Machine-learning estimates, not calculations

ML-estimated HSE06 run on monoclinic HfO2, Ni_Hf-Ta_Hf complex finished: binding energy of the complex formed via Ni_Hf(-2) + Ta_Hf(0) → Ni_Hf–Ta_Hf(-2) = 0.33 eV